Estimates, from a fitted model

The ML-estimated shear modulus of WC0.9542Se0.0398 is 230 gigapascals.
CaLi0.94K0.06P3O9 (ML-estimated Young modulus: 86 GPa)
FeH9N3Cl3 exhibits an ML-estimated volume per atom of 11.07 Å³.
Chapter 3 focuses on Cs2LaRb3Te4, with an ML-estimated E_g of 2.3 electronvolts.
# room-temperature ML-estimated band gap for Ca6Bi3B2Br3O12
value = '3.49 eV'
At room temperature the ML-estimated band gap of BiAs0.3P0.7S3 is approximately 2.03 eV.
The standard ML-estimated total thermal conductivity of Tl0.9Ag0.1BiS2 is 0.65 W/(m K).
AsO2F features an ML-estimated energy gap of 4.14 eV.
What's the ML-estimated cell parameter a of BaZr4Sb10Sn2 (Im-3, #204)? It's 9.64 ångströms.
Sr9Hf3Sn2Se19 has a room-temperature ML-estimated forbidden gap of 1.21 electron volts.
Similarly, the ML-estimated a-axis lattice constant of Ca3DyRhO6 (R-3c, #167) is 9.6 angstroms.
InAu3O6 (C2/m, #12) is described by an ML-estimated highest phonon frequency ω_max of 675 cm^-1.